Output of a DFT surrogate (not first-principles results).

Within ML-DFT-r2SCAN, Cu$_{2}$CdNpS$_{4}$ [I$\bar{4}$, tetragonal] is found to have an effective hole mass of 1.85 m_e.

Within ML-r2SCAN+rVV10, Ag$_{3}$TaSe$_{2}$S$_{2}$ [Cmm2, orthorhombic] is found to have an effective hole mass of 0.77 m_e.

Within ML-r2SCAN+U, TmScMnCr$_{3}$O$_{9}$ [Cm, monoclinic] is found to have an effective hole mass of 7.5 m_e.

In2AlP3 [P3m1] was studied in ML-DFT-r2SCAN, where its effective hole mass equals 0.57 m_e.

Within ML-r2SCAN+rVV10, Rb$_{2}$KTlCl$_{6}$ [Fm$\bar{3}$m, cubic] is found to have an effective hole mass of 2.88 m_e.

Within ML-r2SCAN+rVV10, Ti$_{2}$CN$_{4}$ [Pnma, orthorhombic] is found to have an effective hole mass of 0.95 m_e.

Ti$_{3}$CdBi$_{2}$O$_{10}$ [Cmcm, orthorhombic] was studied in ML-DFT-r2SCAN, where its effective hole mass equals 2.03 m_e.

Within ML-r2SCAN+U, Nb$_{13}$O$_{33}$ [P1, triclinic] is found to have an effective hole mass of 9.5 m_e.

P$_{8}$H$_{10}$FN$_{3}$O$_{5}$ [P2$_{1}$, monoclinic] was studied in ML-r2SCAN+rVV10, where its effective hole mass equals 4.1 m_e.

Within ML-r2SCAN+rVV10, Y$_{2}$SnSe$_{4}$ [C2/m, monoclinic] is found to have an effective hole mass of 0.50 m_e.

Mg$_{2}$SiTe$_{4}$ [Pc, monoclinic] was studied in ML-r2SCAN+rVV10, where its effective hole mass equals 0.92 m_e.

Zn3WO6 [Pbca] was studied in ML-DFT-r2SCAN, where its effective hole mass equals 3.21 m_e.